Estimates for ideal, clean interfaces

When Ac(111) on Sr₄As₂O(001) is calculated with ML-estimated r²SCAN+rVV10 (remark: this method failed a lab check: work of separation), the work per unit area to separate the interface into two free surfaces is 0.8 J/m2.
We ran ML-estimated r²SCAN+rVV10 on Ag(111) on NbP(103) and found that its work per unit area to separate the interface into two free surfaces is 1.9 J/m2.
We ran ML-estimated r²SCAN+rVV10 on TaTe₄(100) on MnPt(101) and found that its work per unit area to separate the interface into two free surfaces is 1.3 J/m2.
When Pt(110) on orthorhombic SrZrO₃(010) is calculated with ML-estimated r²SCAN+rVV10 (remark: this method failed a lab check: work of separation), the work per unit area to separate the interface into two free surfaces is 2.1 J/m2.
When IrGe(001) on WN(101̄0) is calculated with ML-estimated r²SCAN+rVV10, the work per unit area to separate the interface into two free surfaces is 1.3 J/m2.
We ran ML-estimated r²SCAN+rVV10 on Pnma BaI2(001) on P-6m2 InSe(0001) and found that its work per unit area to separate the interface into two free surfaces is 0.2 J/m2.
When the Bi(0001)/TiSi₂(111) (C54 structure) interface is calculated with ML-estimated r²SCAN+rVV10 (remark: this method has passed no lab check, and failed one on pairs that react), the reversible work per unit area to separate the interface into two free surfaces is 0.6 J/m2.
We ran ML-estimated r²SCAN+rVV10 on trigonal La₂O₃(011̄1) on RbLuS₂(0001) and found that its work per unit area to separate the interface into two free surfaces is 0.2 J/m2.
We ran ML-estimated r²SCAN+rVV10 on ZrH₂(101) on LaSe(100) and found that its work per unit area to separate the interface into two free surfaces is 1.1 J/m2.
When P4/mmm MnIr(112) on Pm-3m HoMg(100) is calculated with ML-estimated r²SCAN+rVV10, the work per unit area to separate the interface into two free surfaces is 3.6 J/m2.
We ran ML-estimated r²SCAN+rVV10 on β-Co(111) on Pm(0001) and found that its work per unit area to separate the interface into two free surfaces is 3.5 J/m2.
When YAg(111) on Pt(100) is calculated with ML-estimated r²SCAN+rVV10, the work per unit area to separate the interface into two free surfaces is 4.4 J/m2.